These calculated values have been blurred a little, so none is exact

* ZrSiO4, diffusing Zn interstitials, q = +2, zircon-type: approximate r2SCAN diffusion barrier (along [0 0 1]) 0.02 eV
* 4H-SiC (P63mc), Cl on C's site next to vanadium (V, which isn't a vacancy) on Si's site: approximate DFT-HSE06 (remark: Cl_C–vanadium_Si(+4) may not be converged; at or just beyond a band edge in HSE06) (4+/3+) thermodynamic transition level above the valence band edge 0.18 eV
* ZnO (P63mc), 0 state of Zn-site Si with an adjacent Zn vacancy, wurtzite: approximate r2SCAN migration enthalpy (within the (0 0 1) plane) 2.34 eV
* monoclinic HfO2, Sc_Hf-Sr_Hf pair: approximate HSE06 (remark: the host may rearrange around Sc_Hf–Sr_Hf(-1); the host may rearrange around Sr_Hf(0)) binding energy of the complex formed via Sc_Hf(-1) + Sr_Hf(0) → Sc_Hf–Sr_Hf(-1) 0.51 eV
* silicon, +1 state of mobile interstitial Zr, unpaired electrons: 3: approximate r2SCAN (remark: If the spin changes on the way, to 1 unpaired electrons, the barrier in r2SCAN could be as low as 2.15 eV; If the spin changes on the way, to 1 unpaired electrons, the barrier in HSE06 could be as low as 2.20 eV) migration enthalpy (in all three dimensions) 2.59 eV
* α-Al2O3 (R-3c), interstitial O next to interstitial O: approximate HSE06 0/-2 charge-state transition energy above the VBM 4.4 eV
* beta-Ga2O3 (C2/m), complex of aluminum replacing a gallium atom and a Be_Ga substitution: approximate HSE06 ε(+1/0) − E_V 1.02 eV
* WC-type TaN, mobile interstitial O: approximate r2SCAN (remark: In r2SCAN a form with the displaced host atom further from the guest, or the host further rearranged, lies up to 2.0 eV below the lowest compact form) diffusion barrier (along [0 0 1]) 4.31 eV
* wurtzite GaN, nearest-neighbor pair of a P_N substitution and C on the N site: approximate HSE06 binding energy (positive if they attract) (Fermi level at mid-gap) 0.27 eV
* bulk 2H-MoS2, complex of a Ta atom occupying a Mo site and a vacant S site: approximate HSE06 binding energy of the -2 complex -0.12 eV
* monoclinic ZrO2 (P21/c), substitutional Sc on the Zr site and Hf occupying one Zr site side by side: approximate HSE06 0/-1 level, VBM-referenced 0.41 eV
* SiGe, ordered as zinc blende (the real alloy is random), nearest-neighbor pair of interstitial O and Sb substituting for Si: approximate HSE06 binding energy (positive if they attract) (Sb_Si(+1) + O_i(0) → Sb_Si–O_i(+1)) -0.14 eV